{"formula": "IrGa2", "sg": "Cmcm, No. 63", "case": "neutral gallium-site vacancy, Ga-rich chemical potentials", "xc": "ML-DFT (r2SCAN)", "E_form [eV]": 1.19}
{"formula": "Sn2P6Pb", "sg": "Pa-3", "case": "(100) surface", "xc": "ML-DFT (r2SCAN)", "work function φ [eV]": 4.67}
{"formula": "Na2BeSnS4", "sg": "Pmn2_1, No. 31", "case": "tin-on-sodium antisite defect, in the growth regime where the defect forms most readily", "xc": "ML-r2SCAN with HSE06 band edges", "remark": "further charges may be stable", "defect formation enthalpy with the Fermi energy at midgap [eV]": 0.94}
{"formula": "amorphous TiSb (atomic ratio Ti:Sb = 10:90)", "xc": "ML-r2SCAN+rVV10", "remark": "a learned potential made the glass", "mass density [g/cm3]": 6.04}
{"formula": "amorphous AlLiSrOx (Al:Li:Sr = 40:37:23)", "xc": "ML-r2SCAN+rVV10", "remark": "a learned potential made the glass", "formation energy E_f [eV per atom]": -2.97}
{"formula": "TiPtGa", "sg": "P-62m, No. 189", "case": "(10-10) facet", "xc": "ML-DFT (r2SCAN)", "surface energy per unit area [J m-2]": 2.00}
{"formula": "TiB2 contact to α-Ga2O3 (11-20)", "xc": "ML-DFT (r2SCAN)", "interface energy [J m-2]": -1.43}
{"formula": "CsTaO3", "sg": "R3c, No. 161", "xc": "ML-hybrid DFT (HSE06)", "remark": "without LO-TO splitting", "highest-frequency Γ mode without LO–TO splitting [cm^-1]": 898}